Estimates, from a fitted model

Columns: ML-estimated forbidden gap [eV]; ML-estimated enthalpy of formation from the elements [eV atom⁻¹]; ML-estimated volume per atom [Å³/atom]; ML-estimated Debye temperature [kelvins]
SrIrS3, 1.07 -1.1 19.88 260
Li2GeSi3S8, 3.19 -0.9 21.2 307
Sn0.6Ge0.4S2, 2.83 -0.48 25.1 216
MoSe1.9O0.1, 1.48 -0.8 19.82 256
K6TiNi2B12O25, 3.14 -2.5 11.99 502
Na1.9Sr0.1CdCl4 (Pbam), 5.27 -1.8 24.2 229
AgBaPS4 (I41/acd), 3.23 -1.1 24.4 221
Ca0.9Mg0.1Se, 3.91 -2.2 25.5 317
Na2VO2(AsO4), 3.12 -2.1 13.31 397
LaCaH4O6 (C2/c), 4.93 -2.0 10.74 373
NaCoTe2, 0.46 -0.51 24.0 217
Zr0.56Ti0.44S3, 1.42 -1.5 19.41 315
BaSi2Ag4Te4S3, 1.64 -0.58 26.3 169
SrZn3As3F15, 5.82 -2.5 14.14 269
Ga0.98In0.02S, 2.52 -1.1 21.7 246
Ge2TeS3, 2.33 -0.36 26.8 193
Si14H4Br10, 2.68 -0.42 24.7 204
KSrSe4P, 2.76 -1.2 29.7 179
barium thioaluminate, 5.01 -1.8 25.1 291
Cs2ZnS2, 4.03 -1.3 32.8 163
TiCo0.9Ni0.1S3, 0.28 -1.1 16.98 364
Ba2NaZrI3N2, 2.34 -1.6 28.7 176
CsMn3HS4, 2.51 -1.0 23.0 213
Ce0.95CsPr0.05S2, 2.54 -2.1 32.0 211
Er0.08In0.92AgTe2, 1.02 -0.34 32.4 156
LiYb(SO3)2, 3.09 -2.2 13.55 337
Sr0.02K0.98YO2, 6.05 -3.1 15.99 459
C24H66Cl6O3Bi3I17 (P21/c), 1.92 -0.19 15.68 156
Mg1.4Sr0.6NdGaTe5, 1.10 -1.2 30.9 194
Rb0.85K0.15AgSe, 1.38 -0.79 28.3 175
Ca3Sb2SiSe8, 1.43 -1.1 26.3 209
PrEu3S6, 1.53 -2.2 23.3 265